Neural-network predictions for possibly hypothetical materials (not simulated directly):

With ML-DFT-r2SCAN, we obtain for HfSnO$_{4}$ in Pca2$_{1}$ (remark: without LO-TO splitting) an ω$_{max}$(Γ) of 766 cm^-1.
With ML-DFT-r2SCAN, we obtain for Gd3NiGaS7 in P63 (remark: without LO-TO splitting) an ω$_{max}$(Γ) of 388 cm^-1.
Calculations on BiZn$_{2}$F$_{12}$ in P$\bar{1}$ with ML-r²SCAN+U+rVV10 (remark: without LO-TO splitting) yield an ω$_{max}$(Γ) of 630 cm^-1.
Calculations on InCrF$_{6}$ in C2/m with ML-r²SCAN+U (remark: without LO-TO splitting) yield an ω$_{max}$(Γ) of 644 cm^-1.
With ML-DFT-r2SCAN, we obtain for K$_{2}$Na$_{12}$TiRh$_{6}$F$_{42}$ in R3 (remark: without LO-TO splitting) an ω$_{max}$(Γ) of 639 cm^-1.
Calculations on BaCaScVO6 in P-1 with ML-DFT-r2SCAN (remark: without LO-TO splitting) yield an ω$_{max}$(Γ) of 832 cm^-1.
Calculations on LaCuO$_{2}$ in Pnma with ML-DFT-r2SCAN (remark: without LO-TO splitting) yield an ω$_{max}$(Γ) of 643 cm^-1.
With ML-r²SCAN+U, we obtain for BaLaCoO$_{4}$ in I4mm (remark: without LO-TO splitting) an ω$_{max}$(Γ) of 566 cm^-1.
Calculations on Mg$_{2}$CaIn$_{2}$P$_{4}$ in C2/m with ML-r²SCAN+rVV10 (remark: without LO-TO splitting) yield an ω$_{max}$(Γ) of 367 cm^-1.
Calculations on SrPdTeO$_{6}$ in P312 with ML-DFT-r2SCAN (remark: without LO-TO splitting) yield an ω$_{max}$(Γ) of 669 cm^-1.
Calculations on NiMnF$_{4}$ in P2$_{1}$/c with ML-r²SCAN+U (remark: without LO-TO splitting) yield an ω$_{max}$(Γ) of 504 cm^-1.
Calculations on FeU2S5 in No. 15 with ML-r²SCAN+rVV10 (remark: without LO-TO splitting) yield an ω$_{max}$(Γ) of 331 cm^-1.
With ML-DFT-r2SCAN, we obtain for Cd2Ge2AsP3 in C2 (remark: without LO-TO splitting) an ω$_{max}$(Γ) of 370 cm^-1.
With ML-r²SCAN+rVV10, we obtain for KTbTe$_{4}$ in P4/nbm (remark: without LO-TO splitting) an ω$_{max}$(Γ) of 182 cm^-1.
Calculations on Gd$_{2}$ZnCoO$_{6}$ in R$\bar{3}$ with ML-r²SCAN+U (remark: without LO-TO splitting) yield an ω$_{max}$(Γ) of 644 cm^-1.
Calculations on Fe$_{3}$GaO$_{6}$ in Cmc2$_{1}$ with ML-r²SCANh (remark: without LO-TO splitting) yield an ω$_{max}$(Γ) of 774 cm^-1.
Calculations on Zr$_{15}$SiO$_{32}$ in P1 with ML-DFT-r2SCAN (remark: without LO-TO splitting) yield an ω$_{max}$(Γ) of 820 cm^-1.
Calculations on Ac$_{6}$Si$_{4}$O$_{17}$ in P2/c with ML-DFT-r2SCAN (remark: without LO-TO splitting) yield an ω$_{max}$(Γ) of 1008 cm^-1.
Calculations on Cr3Al7O13Br in F-43c with ML-r²SCAN+U (remark: without LO-TO splitting) yield an ω$_{max}$(Γ) of 874 cm^-1.
With ML-DFT-r2SCAN, we obtain for KCaNb2O6F in Imma (remark: without LO-TO splitting) an ω$_{max}$(Γ) of 935 cm^-1.
With ML-r²SCAN+rVV10, we obtain for Na$_{2}$AgP in Cmcm (remark: without LO-TO splitting) an ω$_{max}$(Γ) of 317 cm^-1.
With ML-r²SCAN+rVV10, we obtain for CdInSbTe in Pca2$_{1}$ (remark: without LO-TO splitting) an ω$_{max}$(Γ) of 179 cm^-1.
Calculations on CoPtGa2O6 in P-31m with ML-r²SCAN+U (remark: without LO-TO splitting) yield an ω$_{max}$(Γ) of 678 cm^-1.
Calculations on Rb4CoO4 in P42/nmc with ML-r²SCAN+U (remark: without LO-TO splitting) yield an ω$_{max}$(Γ) of 678 cm^-1.